ML-hybrid DFT (HSE06) predicts that Zr on Sc's site in Sc2O2(SeO3) (Aem2) (remark: further charges may be stable) has a transition level above valence band (+1/0) of 3.81 eV.